Surrogate-model predictions for materials that may not exist.

Task: estimate the ML-r²SCAN result for Gd3SbO7 in Cmcm.
Answer: Debye temperature θ_D 472 K

Task: estimate the ML-r²SCAN result for orthorhombic Li4SiO4 in Cmcm.
Answer: Debye temperature θ_D 801 K

Q: What does ML-r²SCAN give for trigonal ScCu2RhP2 in P-3m1?
A: The Debye temperature θ_D is 390 K.

Q: What does ML-r2SCAN+U give for trigonal NiSnSO6 in P-31c?
A: The Debye temperature θ_D is 679 K.

Q: What does ML-r²SCAN give for tetragonal Zn6Ge2CN in P-4m2?
A: The Debye temperature θ_D is 361 K.

Q: What does ML-r2SCAN+U give for rhombohedral Pr4Co10Sn7Rh7O52 in R-3m?
A: The Debye temperature θ_D is 541 K.

Q: What does ML-r²SCAN give for orthorhombic HgIr6Al5 in Immm?
A: The Debye temperature θ_D is 392 K.

Q: What does ML-r²SCAN give for orthorhombic Y6Zn3Si2Ni3 in Pmm2?
A: The Debye temperature θ_D is 299 K.

Task: estimate the ML-r2SCAN+rVV10 result for monoclinic SiCO4 in C2.
Answer: Debye temperature θ_D 434 K

Q: What does ML-r2SCAN+U give for tetragonal PbFeVO4 in P4_122?
A: The Debye temperature θ_D is 365 K.

Task: estimate the ML-r²SCAN result for orthorhombic YbMg4Sb12 in Pmn2_1.
Answer: Debye temperature θ_D 178 K

Task: estimate the ML-r²SCAN result for SrPdGa in P213.
Answer: Debye temperature θ_D 156 K

Task: estimate the ML-r²SCAN result for cubic Hf2PdAu in Fm-3m.
Answer: Debye temperature θ_D 171 K

Q: What does ML-r²SCAN give for monoclinic Ga2Al3B3O12 in P2_1/c?
A: The Debye temperature θ_D is 881 K.

Q: What does ML-r²SCAN give for tetragonal Sn2Ta3AgZn4 in P-4m2?
A: The Debye temperature θ_D is 289 K.

Task: estimate the ML-r²SCAN result for hexagonal LiY7Al2Zn4Sb4 in P-6m2.
Answer: Debye temperature θ_D 324 K